{"compound": "Ta3Cr", "space_group": "Fm-3m", "system": "(110) surface", "method": "ML-RPBE", "H adsorption energy (RPBE) [eV]": -0.85}
{"compound": "Sb34Se48Te18 glass", "method": "ML-r2SCAN+D3", "remark": "a learned potential made the glass", "ΔEf [eV/atom]": -0.11}
{"compound": "palladium(110)–monolayer h-BN interface", "method": "ML-r2SCAN+rVV10 with HSE06 band edges", "remark": "this method failed a lab check", "φBn [eV]": 2.69}
{"compound": "ordered Mg0.2Hg0.8S", "space_group": "I-4m2", "system": "point defect Li_i", "method": "an ML model of the study of a defect (r2SCAN+rVV10, against HSE06's band edges)", "remark": "further charges may be stable", "defect formation energy at mid-gap under the most favorable growth conditions [eV]": -0.15}
{"compound": "Ca3Ni2Ge8", "space_group": "Cmmm", "system": "(021) surface plane", "method": "ML-r²SCAN", "vacuum work function [eV]": 3.73}
{"compound": "CrHSi", "space_group": "R3m", "method": "ML-r2SCAN, from the Fermi surface", "direction-averaged plasma frequency [eV]": 2.87}
{"compound": "K3Tm2InSe6", "space_group": "C2/m", "system": "Sn on In's site", "method": "ML-r2SCAN+rVV10 with HSE06 band edges", "remark": "further charges may be stable; 4f levels left out", "(+1/0) charge transition level above the VBM [eV]": 1.16}
{"compound": "BaAu3In3", "space_group": "Pmmn", "system": "Au and In on each other's sites, charge: 0", "method": "ML-r²SCAN", "formation energy of a pair of neighbouring anti-site defects [eV]": 0.56}
{"compound": "zinc(10-10)–monolayer lead iodide interface", "method": "ML-r2SCAN+rVV10 with HSE06 band edges", "remark": "this method failed a lab check", "φBn [eV]": 0.01}
{"compound": "ReI3", "space_group": "P2_1/m", "method": "ML-r2SCAN+rVV10", "conduction-band effective mass [m₀]": 6.6}
{"compound": "KBiNb2O7", "space_group": "Pmc21", "system": "(210) surface, from the bulk band edges", "method": "ML-r²SCAN", "VBM depth below vacuum [eV]": 7.12}
{"compound": "amorphous Si69Ce26Al5 oxide", "method": "ML-r²SCAN", "remark": "a learned potential made the glass", "estimated gap with tail states [eV]": 3.09}